# Output of a DFT surrogate (not first-principles results)

| compound | method | remark | predicted gap with tail states [eV] |
|---|---|---|---|
| glassy silicon lanthanum aluminum oxynitride (La/(Si+La+Al) = 0.35, Al/(Si+La+Al) = 0.16, N/(N+O) = 0.2) | ML-HSE06 | a learned potential made the glass | 4.50 |
| amorphous Al58As27Ta15 oxynitride with 21% N | ML-r²SCAN | a learned potential made the glass | 2.94 |